Ti2Co2Ga (space group Immm) was studied in ML-r2SCAN meta-GGA, where its energy span of the magnon dispersion equals 435 meV.
MgTiTeO₆ (space group P3̄1c, No. 163) was studied in ML-HSE06 hybrid DFT, where its αel equals 12 Å³ per formula unit.